Surrogate-model predictions

We ran ML-predicted r2SCAN+rVV10 on Pm-3m LaSn3(111) on R-3m Sb(0001) and found that its work of separation (WoS) is 0.69 J/m².